tetragonal NbAg3Te3Se (P-4c2) by ML-r2SCAN+rVV10 and r2SCAN → polaron effective mass mp* (holes) 0.45 m₀
triclinic La8Mo7O24 (P-1) by ML-r2SCAN+U → VB1–VB2 splitting in the spin channel of the VBM 0.022 eV
La2Rh2Zn (Immm) by ML-r2SCAN → interband part of Im ε(ω) at a photon energy of 5 eV 7.31
trigonal ScMgAu2Zn2 (P-3m1) by ML-r2SCAN → DOS at EF 0.435 per eV per atom
orthorhombic BaMn2S3 (Cmcm) by ML-r2SCAN+rVV10 → lateral contraction ratio ν 0.289
trigonal Nb3B2 (P-31m) by ML-r2SCAN → max. phonon frequency 644 cm^-1
RbPbTcO6 (P-62m) by ML-r2SCAN → absolute value of the hydrostatic piezoelectric charge coefficient 0.38 pC/N
monoclinic Na2Sb4Te7 (P2_1/c) by ML-r2SCAN+rVV10 shifted to the HSE06 gap → absorption threshold for vertical transitions at α = 1 μm⁻¹ 1.13 eV
trigonal Mg6GaSi2 (P-3m1) by ML-r2SCAN → optical reflectivity R at 650 nm 54.9 %
CrMn3Pt4 (I4/mmm) by ML-r2SCAN → product of electrical resistivity ρ and carrier mean free path λ 21.3 ×10⁻¹⁶ Ω m²
tetragonal BaZn2Hf2O7 (I4/mmm) by ML-r2SCAN → mh* (ab plane) 0.93 m₀
trigonal Ba2CaAs2 (P-3m1) by ML-r2SCAN+rVV10 → hole eff. mass (c direction) 0.183 m₀
RbCe6O12 (P-3m1) by ML-r2SCAN → Fermi-level spin polarization magnitude 96.6 %
triclinic CsRb7Ta4Br21Cl3 (P-1) by ML-r2SCAN+rVV10 → vibrational free energy at 1000 K -551 meV/atom
tetragonal NbGeO4 (I4_1md) by ML-PBEsol+U → frequency of the strongest IR mode 410 cm^-1
orthorhombic BaLa3Al16Ir3 (Pmmn) by ML-r2SCAN → interband part of Im ε(ω) at a photon energy of 2 eV 24.4